Estimates, from a fitted model

ML-estimated band gap [electron volts]
SrHf0.15Ti0.85O3: 3.26
K2Ga2GeS6: 3.21
EuSe0.2S0.8: 1.76
Sr0.91Hg0.09Te: 2.80
In4Cs1.95Rb0.05Te7: 1.55
La5P2S9Cl3: 3.15
KGeAsS4: 2.44
Cs2SnBr4.58Cl1.42 (Fm-3m, cubic): 3.30
CuGa0.52Al0.48O2 (Pna21, orthorhombic): 1.82
Ba4Sb2.85Fe0.15S8Cl: 1.67
C5S3N5Br: 3.47
K2.4Na0.6PW3O13: 3.49
K2TiAg2Se4: 1.83
CrZn2CuTe4: 0.87
Rb2Mg5As4: 1.56
Cs2Li2IrO4: 1.12
Ba2TePbO6: 2.76
SrTi0.1V1.9TeO8 (P-1, triclinic): 2.42
Hg2Mo2O11Sb2: 3.16
K3LiZn4As4: 1.23
NaLiBe0.37Zn0.63S2: 3.78
TiSe1.8S0.2: 0.07
Ba2Ge2MnOS6: 3.15
In8S2.4Te12.6: 1.09